These calculated values have been blurred a little, so none is exact

When Ti on Hf's site next to a vacancy of Si in HfSiO4 (space group I41/amd) is calculated with approximate HSE06 hybrid DFT (remark: Ti_Hf–v_Si can rearrange into a lower defect), the (-/3-) thermodynamic transition level above the valence band edge is 3.31 eV.
We ran approximate HSE06 hybrid DFT on Al on Y's site next to interstitial H in cubic Y2O3 (space group Ia-3) and found that its (2+/+) thermodynamic transition level above the valence band edge is 0.9 eV.